SrYScHf2N5 [P63mc] / ML-DFT-r2SCAN / elastic shear modulus: 137 GPa
BaGeRuO5 [C2/c] / ML-r2SCAN+U / elastic shear modulus: 53 GPa